Learned estimates of DFT results for known or invented materials:

[ML-r²SCAN] Sr2Cu2GaFeO7 (Ima2): energy offset of the next same-spin conduction band = 0.01 eV
[ML-r2SCAN+U] LaMn3Rh4O12 (Im-3, No. 204): energy offset of the next same-spin conduction band = 0.02 eV
[ML-r²SCAN] Li2AcPuO6 (R-3): energy offset of the next same-spin conduction band = 0.02 eV
[ML-r2SCAN+U] MgFeO2 (P-42_1m, No. 113): energy offset of the next same-spin conduction band = 0.39 eV
[ML-r²SCAN] K2SrPu2O7 (I4/mmm, No. 139): energy offset of the next same-spin conduction band = 0.01 eV
[ML-r2SCAN+rVV10] Rb3NaCe3S8 (R-3m, No. 166): energy offset of the next same-spin conduction band = 0.00 eV
[ML-r2SCAN+U] MnVFe4Cu4O16 (C2/c, No. 15): energy offset of the next same-spin conduction band = 0.02 eV
[ML-r2SCAN+U] NiV(BO3)2 (P-1): energy offset of the next same-spin conduction band = 0.07 eV